Sr5OTe4 [C2/m], at 300 K by ML-r²SCAN+rVV10 → median velocity of the phonons responsible for heat conduction 1.78 km/s
KTbPdO3 [C2/m], at 300 K by ML-r2SCAN meta-GGA → median velocity of the phonons responsible for heat conduction 2.79 km/s
YbOF [R-3m], at 300 K by ML-r2SCAN meta-GGA → median velocity of the phonons responsible for heat conduction 2.64 km/s
MgSc8Ni3O16 [P4122], at 300 K by ML-r2SCAN meta-GGA → median velocity of the phonons responsible for heat conduction 4.23 km/s
ErCrO4(OH) [P2_1/c], at 300 K by ML-r2SCAN meta-GGA → median velocity of the phonons responsible for heat conduction 2.54 km/s
Y6MoS12 [R-3], at 300 K by ML-r2SCAN meta-GGA → median velocity of the phonons responsible for heat conduction 2.59 km/s
AgZnCrF6 [C2/c], at 300 K by ML-r²SCAN+U → median velocity of the phonons responsible for heat conduction 1.68 km/s
Al2Ag6Te2Se2S3 [P-1], at 300 K by ML-r2SCAN meta-GGA → median velocity of the phonons responsible for heat conduction 1.30 km/s